ML-r2SCAN predicts that melt-quenched amorphous Ca75Mg20La5 (remark: a learned potential made the glass) has a density of 2.05 g/cm³.
ML-r2SCAN gives BaAgP3O9 (P212121) a mean lattice thermal conductivity with one isotope of each element at 300 K by the Boltzmann equation in r2SCAN of 0.91 W/(m K).
ML-r2SCAN gives the Sc–Mo exchange defect in Mo3ScC (Pm-3m) (charge: 0) an energy to exchange two nearby atoms of 1.16 eV.
ML-HSE06 predicts that SiSn7S16 (Pmm2) has a predicted band gap of 1.73 eV.
ML-r2SCAN predicts that AgGe3P2 (P1) has a hole mass of 0.38 m_e.
ML-HSE06 gives amorphous Te19Ge16Se65 (remark: a learned potential made the glass) a predicted gap without tail states of 1.99 eV.
ML-r2SCAN+U+rVV10 and HSE06 gives GaI3 (R-3) a static permittivity of 7.6.
ML-r2SCAN+rVV10 gives Pnnm InS(100) on C2/c SrSiO3(100), fit 2 (remark: this method failed a lab check) a work of separation of 0.49 J/m².
ML-r2SCAN with HSE06 band edges predicts that La on Ca's site in BaCa2MgGe2O8 (P-3) (in the growth that favours it most) (remark: further charges may be stable) has a formation energy with Fermi level in mid gap of -0.37 eV.
ML-r2SCAN gives WSi2P4 (10-1) (P21/m) an adsorption energy of CO by r2SCAN of -0.66 eV.
ML-r2SCAN predicts that Mg6Ru7Al16 (Fm-3m) has a mean linear thermal expansion at 300 K of 9.6 ppm/K.
ML-r2SCAN predicts that the (11-20) surface of PrRe2 (P63/mmc) has a work function of 3.38 eV.
ML-r2SCAN+rVV10 with HSE06 band edges gives an Yb_Cu center in BaYCuSe3 (Cmcm) (growth conditions most conducive to defect formation) (remark: further charges may be stable) a formation energy with Fermi level in mid gap of 1.77 eV.
ML-r2SCAN gives (H3O)2TeCl6 (R-3) an energy of formation of -0.85 eV per atom.
ML-r2SCAN gives ScNb8 (0001) (R-3) a work function of 3.38 eV.
ML-r2SCAN with HSE06 band edges gives a Mg_Al center in MoAlSe2 (I-42d) (remark: further charges may be stable) a transition level above valence band (0/-1) of 0.46 eV.
ML-r2SCAN, from the Fermi surface gives CuMn3Se4 (P-43m) a mean plasma frequency of 2.07 eV.
an ML model of a learned potential gives glassy Si0.87Al0.13O1.113N0.548 a density of 2.61 g/cm³.
ML-r2SCAN gives Mg9N8 (Cmce) a shear modulus of 67 GPa.
ML-r2SCAN+rVV10 gives glassy Ta44Ge31Se25 (remark: a learned potential made the glass) a Young's modulus of 90 GPa.
ML-r2SCAN+rVV10 and HSE06 predicts that InRh2F9 (Cmc21) has a static permittivity of 5.43.
ML-r2SCAN predicts that CaCu7O12 (Im-3) has a shear modulus of 87 GPa.
ML-r2SCAN predicts that Ru2C3 (P1) has a mean linear thermal expansion at 300 K of 4.5 ppm/K.
ML-r2SCAN gives the (10-14) surface of Li5PdZn (R3m) a surface energy of 0.66 J/m².
ML-r2SCAN with HSE06 band edges predicts that a Si_Ga center in GaAlO3 (C2/m) (growth conditions most conducive to defect formation) (remark: further charges may be stable) has a formation energy with Fermi level in mid gap of -0.50 eV.
ML-r2SCAN and r2SCAN+rVV10 predicts that MoSe4 (P1) has an electronic permittivity of 9.3.
ML-HSE06 + SOC predicts that an In0.3125Ga0.6875As0.75Sb0.25/AlxGa1−xAs (x = 0.25) heterostructure grown on GaAs(001) (remark: this method failed a lab check) has a hole barrier from the first layer into the second of 0.66 eV.
ML-r2SCAN+rVV10 with HSE06 band edges predicts that a Fe_Mg center in Mg5SeS4 (R3m) (growth conditions most conducive to defect formation) (remark: further charges may be stable) has a formation energy with Fermi level in mid gap of 0.40 eV.
ML-r2SCAN gives Ba2Zn2P2O (C2/m) (temp. 300 K) an isotopically pure lattice thermal conductivity of 2.83 W/(m K).
ML-r2SCAN with HSE06 band edges predicts that a H_i center in ErCuS2 (Pnma) (growth conditions most conducive to defect formation) (remark: further charges may be stable) has a formation energy with Fermi level in mid gap of 1.77 eV.
ML-r2SCAN gives amorphous SiO2/HfO2 with an oxide layer of 75% Ba and 25% Po (remark: a learned potential made the glass; this method failed a lab check; the HfO2 is largely crystalline) a threshold shift of -1.342 V.
ML-r2SCAN gives Ba6Ac2Si5Sb3 (F-43m) a plasma frequency of 1.13 eV.